Calculated results with some random noise added

Task: estimate the approximate HSE06 result for P substituting As and migrating via a As vacancy in charge state -1 in BAs (zinc-blende, unpaired electrons: 2) (remark: In r2SCAN the search met a form with two or more host atoms on other elements' sites, 4.1 eV under the path's top).
Answer: migration energy (in all three dimensions) 6.34 eV

Q: What does approximate r2SCAN give for Cl in interstitial configuration in the -1 charge state in 4H-SiC?
A: The rate-limiting migration barrier (within the (0 0 1) plane) is 1.17 eV.